GaSb/MgSe0.25Te0.75 on Cd0.5625Mg0.4375Te(001) was studied in ML-HSE06 + spin-orbit coupling (remark: this method failed a lab check), where its conduction-band edge of MgSe₀.₂₅Te₀.₇₅ above that of GaSb equals 0.97 eV. the Al₀.₀₆₂₅Ga₀.₉₃₇₅Sb–In₀.₃₇₅Al₀.₆₂₅As₀.₅Sb₀.₅ heterointerface, coherently strained to (001)-oriented GaSb was studied in ML-HSE06 + spin-orbit coupling (remark: this method failed a lab check), where its conduction-band edge of In₀.₃₇₅Al₀.₆₂₅As₀.₅Sb₀.₅ above that of Al₀.₀₆₂₅Ga₀.₉₃₇₅Sb equals 0.07 eV.